Formula & Symmetry & Theory & Result \\
\hline
Cu$_{2}$MgBr$_{4}$ & I$\bar{4}$2m & ML-r2SCAN & ε$_{elec}$ from r2SCAN 3.77 \\
Cu$_{2}$ZnSiTeS$_{3}$ & Cm & ML-HSE06 & ion-clamped dielectric constant 6.79 \\
Cr2Cd3Cu4Ni2WO18 & R3 & ML-HSE06 & ion-clamped dielectric constant 5.52 \\
YInGe2O7 & Pnma & ML-HSE06 & ion-clamped dielectric constant 3.44 \\
FrCs$_{2}$Rb$_{6}$Np$_{3}$F$_{18}$ & P2$_{1}$ & ML-HSE06 & ion-clamped dielectric constant 2.16 \\
Na$_{2}$Yb$_{2}$V$_{2}$Cu$_{3}$O$_{12}$ & R$\bar{3}$ & ML-r²SCAN and PBEsol+U & ion-clamped dielectric constant 5.09 \\
BeCa2Te3 & P-3m1 & ML-HSE06 & ion-clamped dielectric constant 6.17 \\
CaInIrF8 & Cm & ML-r²SCAN and HSE06 & ion-clamped dielectric constant 2.27 \\
TiMn2(CrO4)3 & C2 & ML-HSE06 & ion-clamped dielectric constant 7.11 \\
CsTaS$_{4}$ & Cm & ML-r²SCAN and r²SCAN+rVV10 & ion-clamped dielectric constant 5.07 \\
Ba3PuCl3F19 & R-3 & ML-HSE06 & ion-clamped dielectric constant 2.48 \\
strontium pyroniobate & Fd$\bar{3}$m & ML-HSE06 & ion-clamped dielectric constant 4.77 \\
BaCaHfZrO$_{6}$ & F$\bar{4}$3m & ML-PBE0 & ion-clamped dielectric constant 4.02 \\
Ca6GeO8 & P1 & ML-r²SCANh & ion-clamped dielectric constant 3.25 \\
Be$_{2}$TeSe & P4/nmm & ML-r2SCAN & ion-clamped dielectric constant 6.16 \\
Ca23CuSi8O40 & R3m & ML-r2SCAN & ε$_{elec}$ from r2SCAN 3.17 \\
MgAs$_{2}$O$_{6}$ & C2/c & ML-HSE06 & ion-clamped dielectric constant 2.83 \\
Cd2Ru2O7 & P21 & ML-HSE06, on the structure from r²SCAN & ion-clamped dielectric constant 9.1 \\
LaCuTeSe & P1 & ML-r2SCAN & ε$_{elec}$ from r2SCAN 11.0 \\
scandium(III) telluride & R$\bar{3}$m & ML-HSE06 & ion-clamped dielectric constant 9.4 \\
MgVP$_{2}$O$_{7}$ & P2$_{1}$/c & ML-HSE06 & ion-clamped dielectric constant 2.76 \\
K$_{3}$NbSb$_{2}$O$_{2}$F$_{12}$ & P2$_{1}$/c & ML-r2SCAN & ion-clamped dielectric constant 2.28 \\
BiInAl$_{2}$Se$_{6}$ & C2/c & ML-HSE06 & ion-clamped dielectric constant 7.68 \\
Zn$_{2}$Fe$_{3}$(SeO$_{4}$)$_{6}$ & P$\bar{1}$ & ML-HSE06 & ion-clamped dielectric constant 3.28 \\